Surrogate-model predictions

Formula & Functional & Work of separation [J m⁻²] \\
\hline
Ta5B6(010) (Cmmm)/Nb3B2(100) (P4/mbm) junction & surrogate r2SCAN+rVV10 & 6.86 \\